Surrogate-model predictions for known or invented materials (not first-principles results).

According to ML-r²SCAN, Zn$_{4}$Cu$_{4}$Zr$_{3}$ (space group Immm) has an E$_{form}$ of -0.20 eV/atom.